Crystal; Symmetry; Theory; Remark; Result
amorphous Ni0.47Au0.25Pt0.11P0.17 alloy; -; ML-r2SCAN; a learned potential made the glass; density 12.82 g/cm³
V16Si3B9Rh4; No. 140; ML-r2SCAN; -; shear modulus 155 GPa